# Output of a DFT surrogate for materials that may not exist (not first-principles results)

We ran ML-r²SCAN on SnHf₄PbN₃ in #160 and found that its ρ0λ product is 14.6 ×10⁻¹⁶ Ω m².
We ran ML-r²SCAN on Pd₇Ni₅ in #2 and found that its minimum plasma frequency is 4.66 eV.
When La₄Te₃Sr in #166 is calculated with ML-r2SCAN+rVV10, the fraction of incident sunlight absorbed by an opaque specimen is 51.6 %.
When Ag₅U₄Y in #123 is calculated with ML-r²SCAN, the Poisson coefficient is 0.339.
We ran ML-r²SCAN on TiTaAlRu in P4mm and found that its S-wave velocity VS is 3.19 km s⁻¹.
We ran ML-r²SCAN on HfCeCaPN₅ in #69 and found that its electron effective mass along [001] is 10.8 m_0.
When VN(001) (rock salt structure) covered by Cu(001) is calculated with ML-r2SCAN+rVV10 (remark: this method failed a lab check), the work of adhesion (capped at twice the metal surface energy) is 1.92 J/m².
When CrTmTeO₆ in #163 is calculated with ML-r2SCAN+U shifted to the HSE06 gap, the real part of the refractive index at 589 nm with the electric field perpendicular to c is 2.00.
When GaLa₄ in #87 is calculated with ML-r²SCAN, the S-wave velocity VS is 1.61 km s⁻¹.
We ran ML-r²SCAN on Zn₃Pt₂Ca in #63 and found that its reflectance at a wavelength of 450 nm is 49.3 %.
When Ta₇RhY₂ in #115 is calculated with ML-r²SCAN, the RMS Fermi velocity is 2.93 ×10⁵ m/s.
When RuCoEu₆Ca₂ in #225 is calculated with ML-r²SCAN, the absorptive part of the interband relative permittivity at 1 eV is 27.2.